# Properties predicted by machine learning (not first-principles results)

hexagonal Ra₅V₃O₁₂F (P6₃/m, #176) by ML-r2SCAN shifted to the HSE06 gap → long-wavelength refractive index 1.9
triclinic C₂₄H₂₄I₆N₁₂O₂ (P-1, #2) by ML-r2SCAN+rVV10 shifted to the HSE06 gap → long-wavelength refractive index 2.1
cubic MgTaIrZn (F-43m, #216) by ML-r2SCAN shifted to the HSE06 gap → long-wavelength refractive index 4.8
FrCs3Ac2Ag2I12 (C2/m) by ML-r2SCAN+rVV10 shifted to the HSE06 gap → long-wavelength refractive index 1.9
monoclinic Cs₄Ca₃P₄H₂O₁₆ (P2₁, #4) by ML-r2SCAN shifted to the HSE06 gap → long-wavelength refractive index 1.6
BeAl2As2Te (P3m1) by ML-r2SCAN+rVV10 shifted to the HSE06 gap → long-wavelength refractive index 2.8
triclinic Si₁₃H₂₀Br₂O₅ (P1, #1) by ML-r2SCAN+rVV10 shifted to the HSE06 gap → long-wavelength refractive index 1.8
orthorhombic Sr₂Ac₂Se₅ (Cmce, #64) by ML-r2SCAN+rVV10 shifted to the HSE06 gap → long-wavelength refractive index 2.5
monoclinic potassium indium tungstate (C2/c, #15) by ML-r2SCAN shifted to the HSE06 gap → long-wavelength refractive index 2.0
monoclinic Ca₂MnPuS₅ (P2₁, #4) by ML-r2SCAN+rVV10 shifted to the HSE06 gap → long-wavelength refractive index 2.7
monoclinic FePbWO₆ (C2/c, #15) by ML-r2SCAN+U shifted to the HSE06 gap → long-wavelength refractive index 2.6
Zn3Ru8Te19 (Cmc21) by ML-r2SCAN+rVV10 shifted to the HSE06 gap → long-wavelength refractive index 4.1